ML-r²SCAN with HSE06's shift predicts that amorphous Cu59Se22Zr19 oxynitride with 39% N (remark: a learned potential made the glass; this method failed a lab check) has a predicted Tauc gap of 2.78 eV.

ML-r²SCAN with HSE06's shift predicts that amorphous SiAlBON (21.8 at.% Si, 9.2 at.% Al, 7.3 at.% B, 48.8 at.% O and 13 at.% N) (remark: a learned potential made the glass; this method failed a lab check) has a predicted Tauc gap of 5.83 eV.

ML-r²SCAN with HSE06's shift gives amorphous Y-La-Al-O (cation ratio Y:La:Al = 87:7:6) (remark: a learned potential made the glass; this method failed a lab check) a predicted Tauc gap of 5.26 eV.

ML-r²SCAN with HSE06's shift gives amorphous hafnium zirconium lanthanum oxide (Zr/(Hf+Zr+La) = 0.15, La/(Hf+Zr+La) = 0.1) (remark: a learned potential made the glass; this method failed a lab check) a predicted Tauc gap of 5.38 eV.

ML-r²SCAN with HSE06's shift predicts that amorphous boron germanium silicon zirconium oxide (Ge/(B+Ge+Si+Zr) = 0.24, Si/(B+Ge+Si+Zr) = 0.19, Zr/(B+Ge+Si+Zr) = 0.16) (remark: a learned potential made the glass; this method failed a lab check) has a predicted Tauc gap of 5.87 eV.

ML-r²SCAN with HSE06's shift predicts that amorphous Al75Cu25 oxide (remark: a learned potential made the glass; this method failed a lab check) has a predicted Tauc gap of 4.14 eV.

ML-r²SCAN with HSE06's shift gives amorphous Se-As-S (24 at.% As and 13 at.% S, balance Se) (remark: a learned potential made the glass; this method failed a lab check) a predicted Tauc gap of 1.59 eV.

ML-r²SCAN with HSE06's shift gives amorphous Te-Si-Sb (15 at.% Si and 15 at.% Sb, balance Te) (remark: a learned potential made the glass; this method failed a lab check) a predicted Tauc gap of 0.85 eV.

ML-r²SCAN with HSE06's shift gives amorphous AlScON (29.6 at.% Al, 14.6 at.% Sc, 35.2 at.% O and 20.7 at.% N) (remark: a learned potential made the glass; this method failed a lab check) a predicted Tauc gap of 4.26 eV.

ML-r²SCAN with HSE06's shift gives amorphous Zr49La26Hf25 oxide (remark: a learned potential made the glass; this method failed a lab check) a predicted Tauc gap of 5.24 eV.

ML-r²SCAN with HSE06's shift gives amorphous aluminum tantalum oxide (Al0.96Ta0.04O1.54) (remark: a learned potential made the glass; this method failed a lab check) a predicted Tauc gap of 5.54 eV.

ML-r²SCAN with HSE06's shift gives amorphous Si74Ga26 oxynitride with 9% N (remark: a learned potential made the glass; this method failed a lab check) a predicted Tauc gap of 5.08 eV.

ML-r²SCAN with HSE06's shift gives amorphous Se-S-Ge (22 at.% S and 22 at.% Ge, balance Se) (remark: a learned potential made the glass; this method failed a lab check) a predicted Tauc gap of 1.90 eV.

ML-r²SCAN with HSE06's shift gives amorphous Ga16Se78Si6 (remark: a learned potential made the glass; this method failed a lab check) a predicted Tauc gap of 1.39 eV.

ML-r²SCAN with HSE06's shift predicts that amorphous Se-Mo-S-Te (11 at.% Mo, 8 at.% S and 4 at.% Te, balance Se) (remark: a learned potential made the glass; this method failed a lab check) has a predicted Tauc gap of 1.36 eV.

ML-r²SCAN with HSE06's shift predicts that amorphous TiHfZrON (18.3 at.% Ti, 14.9 at.% Hf, 5 at.% Zr, 33.4 at.% O and 28.5 at.% N) (remark: a learned potential made the glass; this method failed a lab check) has a predicted Tauc gap of 3.02 eV.